Properties predicted by machine learning for possibly hypothetical materials

Ni(111) in contact with Ta2O5(111) by ML-r²SCAN+rVV10 (remark: this method failed a lab check) -> ideal work of separation 1.32 J m-2